These calculated values have been blurred a little, so none is exact

Compound & Space group & System & Functional & Remark & Result \\
\hline
CuAu-I ordered InGaAs2 & P-4m2 & C on As's site next to Sn on In's site, an ordered alloy & approximate HSE & - & pair binding energy (positive if bound) for C_As′ + Sn_In^{•} → (C_As–Sn_In)^{×} 0.41 eV \\
GaN & - & phosphorus replacing nitrogen adjacent to phosphorus replacing nitrogen & approximate HSE & - & pair binding energy (positive if bound) for P_N^{•} + P_N^{•} → (P_N–P_N)^{••} 1.6 eV \\
4H-SiC & #186 & magnesium replacing silicon adjacent to magnesium replacing silicon & approximate HSE & Mg_Si–Mg_Si can rearrange into a lower defect & pair binding energy (positive if bound) for Mg_Si′ + Mg_Si^{×} → (Mg_Si–Mg_Si)′ 0.23 eV \\
corundum (Al2O3) & - & zinc replacing aluminum adjacent to hydrogen in an interstitial position & approximate HSE & - & pair binding energy (positive if bound) for Zn_Al′ + H_i^{•} → (Zn_Al–H_i)^{×} 0.88 eV \\
β-Si3N4 & - & phosphorus replacing silicon adjacent to hydrogen in an interstitial position & approximate HSE & some electrons of P_Si–H_i(-4) may be the host's own; P_Si–H_i(-4) may not be converged; some electrons of P_Si(-3) may be the host's own & pair binding energy (positive if bound) for P_Si′′′ + H_i′ → (P_Si–H_i)′′′′ 0.08 eV \\
C-type Sc2O3 & - & silicon replacing scandium adjacent to silicon replacing scandium & approximate HSE & - & pair binding energy (positive if bound) for Si_Sc^{•} + Si_Sc^{•} → (Si_Sc–Si_Sc)^{••} 0.35 eV \\
hexagonal BN & - & beryllium replacing boron adjacent to carbon replacing boron & approximate HSE & - & pair binding energy (positive if bound) for Fermi level at the conduction band minimum -0.04 eV \\
monoclinic ZrO2 & #14 & carbon replacing oxygen adjacent to carbon replacing oxygen & approximate HSE & a level of C_O–C_O may be missing & pair binding energy (positive if bound) for C_O′′ + C_O^{•••} → (C_O–C_O)^{•} 5.02 eV \\
zinc-blende SiGe & F-43m & P on Ge's site next to P on Si's site, an ordered alloy & approximate HSE & P_Ge–P_Si can rearrange into a lower defect; P_Si(+1) can rearrange into a lower defect & pair binding energy (positive if bound) for neutral defects 0.34 eV \\
monoclinic HfO2 & #14 & lanthanum replacing hafnium adjacent to zirconium replacing hafnium & approximate HSE & - & pair binding energy (positive if bound) for La_Hf′ + Zr_Hf^{×} → (La_Hf–Zr_Hf)′ 0.26 eV \\
alpha-quartz SiO2 & #154 & magnesium replacing silicon adjacent to zirconium replacing silicon & approximate HSE & - & pair binding energy (positive if bound) for Mg_Si′′ + Zr_Si^{×} → (Mg_Si–Zr_Si)′′ -0.12 eV \\
GaAs & - & magnesium replacing gallium adjacent to sulfur replacing arsenic & approximate HSE & - & pair binding energy (positive if bound) for Fermi level at the valence band maximum 0.72 eV \\
HfZrO4 & Pc & Al on Zr's site next to Ta on Hf's site, an ordered alloy & approximate HSE & - & pair binding energy (positive if bound) for Al_Zr′ + Ta_Hf^{•} → (Al_Zr–Ta_Hf)^{×} 0.41 eV \\
ZnO & - & gallium replacing zinc adjacent to nitrogen replacing oxygen & approximate HSE & - & pair binding energy (positive if bound) for Ga_Zn^{•} + N_O′ → (Ga_Zn–N_O)^{×} 0.83 eV \\
ZrSiO4 & I41/amd & F on O's site next to a vacancy of Zr & approximate HSE & the host may rearrange around F_O–v_Zr(+1); the host may rearrange around v_Zr(0) & pair binding energy (positive if bound) for F_O^{•} + V_Zr^{×} → (F_O–V_Zr)^{•} 1.55 eV \\
bixbyite In2O3 & #206 & carbon replacing oxygen adjacent to gallium replacing indium & approximate HSE & - & pair binding energy (positive if bound) for neutral defects 1.18 eV \\
Si & - & substitutional arsenic dopant adjacent to carbon in an interstitial position & approximate HSE & - & pair binding energy (positive if bound) for As_Si^{•} + C_i^{×} → (As_Si–C_i)^{•} 0.23 eV \\
MgO & - & titanium replacing magnesium adjacent to a magnesium monovacancy & approximate HSE & - & pair binding energy (positive if bound) for Ti_Mg^{••} + V_Mg′ → (Ti_Mg–V_Mg)^{•} 1.32 eV \\
InGaZnO4 & #10 & zinc-on-gallium antisite defect adjacent to a zinc-on-gallium antisite defect, an ordered alloy & approximate HSE & - & pair binding energy (positive if bound) for Zn_Ga^{×} + Zn_Ga^{×} → (Zn_Ga–Zn_Ga)^{×} 0.4 eV \\
Si2N2O & #36 & oxygen-on-nitrogen antisite defect adjacent to a nitrogen monovacancy & approximate HSE & v_N can rearrange into a lower defect & pair binding energy (positive if bound) for O_N^{×} + V_N′ → (O_N–V_N)′ 1.47 eV \\
β-Ga2O3 & - & zinc replacing gallium adjacent to an oxygen monovacancy & approximate HSE & - & pair binding energy (positive if bound) for Zn_Ga′ + V_O^{×} → (Zn_Ga–V_O)′ 0.39 eV \\
wurtzite AlN & P63mc & O on N's site next to a vacancy of Al & approximate HSE & v_Al can rearrange into a lower defect & pair binding energy (positive if bound) for O_N^{•} + V_Al′′′ → (O_N–V_Al)′′ 3.14 eV \\
hexagonal La2O3 & P-3m1 & vacancy of La next to interstitial H & approximate HSE & the host may rearrange around v_La–H_i(0); the host may rearrange around v_La(0) & pair binding energy (positive if bound) for neutral defects 4.88 eV \\
2H-WS2 & - & nitrogen replacing sulfur adjacent to a sulfur monovacancy & approximate HSE & - & pair binding energy (positive if bound) for neutral defects -0.03 eV \\